Neural-network predictions (not first-principles results)

ML-r2SCAN with hybrid band edges run on amorphous MgN0.18O0.73/GaN insulator-semiconductor interface (remark: a learned potential made the glass; this method failed a lab check) finished: electron barrier = 0.1 eV
ML-r2SCAN meta-GGA run on Hf3MnSi5 [P-62m] finished: predicted band gap = 0.0 eV